ML-r2SCAN gives a (001)-oriented Cu₂Bi₂O₅ surface (P2₁/m) (from the bulk band edges) an ionization energy of 4.67 eV.
ML-r2SCAN gives the (001) surface of Lu4B4O11F2 (C2/c) (from the bulk band edges) an ionization energy of 7.13 eV.
ML-r2SCAN+U predicts that the (101̄1) surface of LuCrO₃ (lutetium chromite) (R3̄c) (from the bulk band edges) has an ionization energy of 4.84 eV.
ML-HSE06 predicts that a (210)-oriented Na₂GaH₅ surface (I4₁/amd) (from the bulk band edges) has an ionization energy of 6.15 eV.
ML-HSE06 gives a (010)-oriented Hf₃SiS₈ surface (C2/m) (from the bulk band edges) an ionization energy of 6.98 eV.
ML-HSE06 predicts that a (010)-oriented ordered Sr₀.₅Ba₀.₅O surface (Cmcm) (from the bulk band edges) has an ionization energy of 3.96 eV.
ML-r2SCAN predicts that a (010)-oriented C₈H₂₀N₂O₂S surface (C2/c) (from the bulk band edges) has an ionization energy of 5.24 eV.
ML-HSE06 gives a (110)-oriented CsCl-type barium sulfide surface (from the bulk band edges) an ionization energy of 4.38 eV.